Estimates for ideal, clean interfaces

Q: What does surrogate r2SCAN+rVV10 give for the tetragonal ZrH2(101)/rhombohedral ScAlCO(01-12) interface (remark: this method failed a lab check: work of separation)?
A: The work of separation per unit area is 1.2 J m⁻².